Estimated by a model fitted to DFT

Compound  Theory  Remark  Work of separation [J/m²]
Mo3B2(100) deposited on SrS(100)  estimated r2SCAN+rVV10  this method failed a lab check: work of separation  1.6